None of the values below was calculated or measured; each is a machine-learned estimate of what the named method would yield. Some random noise has been added.

Modelling a defect pair in SiGe with substitutional Ba on the Si site next to Co substituting for Ge with ML-HSE06, one finds that the neutral-pair binding energy (positive when the pair is more stable than its separate neutral parts) is 1.6 eV.
When the 1NN complex of Pd substituting for Si with Al on the Si sublattice in Si (Fd-3m) is treated with ML-HSE06, the neutral complex binding energy is 0.70 eV.
Modelling one Bi atom in place of a host Si atom at the buried interface of Gd (hcp)-covered Si(001) (remark: an idealized interface) with ML-r2SCAN, one finds that the segregation energy is -2.49 eV.
What does ML-r2SCAN give for the relaxed film-substrate work of separation of the RuAl(110)/baddeleyite-type ZrO2(111) boundary decorated with 2.0e14 S atoms per square centimetre (remark: not checked against measurements)? about 0.8 J/m2.
For the first-neighbour pair formed by an added Au atom on top of the layer and the V_S defect in monolayer WS2 (remark: all defects neutral), we find the ML-HSE06 binding energy to be 2.4 eV.
The ML-r2SCAN result for the segregation energy (best interface site versus semiconductor bulk, negative values favour pile-up) of the S interstitial placed at the In-on-Si(110) interface (remark: an idealized interface) is -3.66 eV.
Question: For one In atom in place of a host Si atom in the interfacial region of amorphous Hf0.7Al0.3O1.59N0.18/SiGe(001) (remark: an idealized interface; a learned potential made the glass), what is the bulk-to-interface transfer energy (dopant energy at the best interface site minus that in the semiconductor) in ML-r2SCAN? Answer: 0.0 eV.
For In(101)/B-ended aluminium diboride-type TaB2(0001) with C impurities at 2.7e14 cm⁻² between film and substrate (remark: this method has passed no lab check, and failed one on pairs that react), we find the ML-r2SCAN+rVV10 relaxed separation work to be about 2.1 J/m².
The ML-r2SCAN interface segregation energy (lowest-energy interface site minus semiconductor bulk site) for the Mn5Ge3 (Mn5Si3 type)/SiGe(110) heterointerface hosting the F_i defect (remark: an idealized interface) is about -1.51 eV.
The ML-r2SCAN interface segregation energy for an interface between ZrZn (relaxed from COD 1540230) and Ge(110) containing O at an interstitial site (remark: an idealized interface) is -3.22 eV.
If ML-r2SCAN+rVV10 is used for Mo(110)/TaN-ended ε-Fe2N-type Ta2N(10-11) with 12.0 atoms/nm² of C between film and substrate (remark: this method has passed no lab check, and failed one on pairs that react), the resulting relaxed separation work (lower of the values for leaving the impurity on the film or on the substrate) is about 3.5 J/m².
Density functional theory with ML-HSE06 puts the binding energy for a single Pt adatom and a single Cl adatom on neighbouring sites in monolayer MoTe2 (remark: all defects neutral) at about 2.51 eV.
Note that the ML-HSE06 defect-pair binding energy (all species neutral, positive for attraction) for the 1NN complex of Fe at an interstitial site with In substituting for Sn in litharge-type SnO is 1.0 eV.
Question: For a complex of the Cd-on-Ge substitution and an interstitial Ni atom at nearest-neighbour separation in Ge, what is the pair binding energy (energy of the isolated neutral defects minus that of the neutral pair) in ML-HSE06? Answer: 1.87 eV.
In the case of a film of Ir(111) on MoB2(10-14) (rhombohedral MoB2 structure) with 4.3 Cl atoms per square nanometre at the interface (remark: this method has passed no lab check, and failed one on pairs that react), the work of separation (relaxed, with the impurity staying on whichever surface gives the lower energy) from ML-r2SCAN+rVV10 is about 1.24 J/m².
The ML-r2SCAN+rVV10 result for the separation energy per unit area (after relaxation, impurity kept on the side that minimizes the energy) of the Ni(111)/TaN(001) (rock salt structure) boundary decorated with 3.1 atoms of S per square nanometre (remark: this method has passed no lab check, and failed one on pairs that react) is about 2.3 J/m².
[ML-r2SCAN] The segregation energy per dopant atom for the Ru (hcp)/SiGe(001) heterointerface hosting the Bi_Si substitutional defect (remark: an idealized interface) is -0.8 eV.
With the ML-r2SCAN+rVV10 functional, the relaxed work of adhesion for an interface holding N impurities at 1.1e15 cm⁻² between Au(001) and Fe2P-type Pd2Si(11-21) (remark: this method has passed no lab check, and failed one on pairs that react) works out to 0.5 J/m2.
